Machine-learning estimates, not calculations

[estimated r2SCAN+rVV10] Im-3m K(110) on Pm-3m YMg(110): work of separation W_sep = 0.65 J/m²